# Approximate values from a learned model for materials that may not exist

ML-HSE06 with spin–orbit coupling run on CdSe/Hg0.4375Cd0.5625Se0.75Te0.25 interface, (001) orientation, at the in-plane lattice constant of ZnTe (remark: this method failed a lab check) finished: valence band step from Hg0.4375Cd0.5625Se0.75Te0.25 to CdSe = -0.53 eV
ML-HSE06 with spin–orbit coupling run on Al0.75In0.25N/Ga0.9375Al0.0625N interface, (10−10) orientation, at the in-plane lattice constant of GaN (remark: this method failed a lab check) finished: valence band step from Al0.0625Ga0.9375N to In0.25Al0.75N = -0.20 eV
ML-HSE06 with spin–orbit coupling run on In0.3125Al0.3125Ga0.375N/AlSb interface, (0001) orientation, at the in-plane lattice constant of GaN (remark: this method failed a lab check) finished: valence band step from AlSb to In0.3125Al0.3125Ga0.375N = -1.42 eV
ML-HSE06 with spin–orbit coupling run on Ga0.9375Al0.0625Sb/In0.625Al0.375As0.8125Sb0.1875 interface, (110) orientation, at the in-plane lattice constant of CdS0.4375Se0.5625 (remark: this method failed a lab check) finished: valence band step from In0.625Al0.375As0.8125Sb0.1875 to Al0.0625Ga0.9375Sb = 0.70 eV
ML-HSE06 with spin–orbit coupling run on Zn0.8125Hg0.1875Se/Ga0.4375Al0.5625As interface, (001) orientation, at the in-plane lattice constant of Al0.4375Ga0.5625P (remark: this method failed a lab check) finished: valence band step from Al0.5625Ga0.4375As to Hg0.1875Zn0.8125Se = -0.39 eV
ML-HSE06 with spin–orbit coupling run on In0.9375Al0.0625As0.5625P0.4375/Ga0.1875In0.8125P interface, (001) orientation, at the in-plane lattice constant of InP (remark: this method failed a lab check) finished: valence band step from In0.8125Ga0.1875P to In0.9375Al0.0625As0.5625P0.4375 = 0.24 eV
ML-HSE06 with spin–orbit coupling run on In0.875Ga0.125As/In0.125Ga0.875Sb on InP(001) (remark: this method failed a lab check) finished: valence band step from In0.125Ga0.875Sb to In0.875Ga0.125As = -0.79 eV
ML-HSE06 with spin–orbit coupling run on CdSe0.1875S0.8125/InP interface, (001) orientation, at the in-plane lattice constant of InAs0.4375P0.5625 (remark: this method failed a lab check) finished: valence band step from InP to CdS0.8125Se0.1875 = -0.75 eV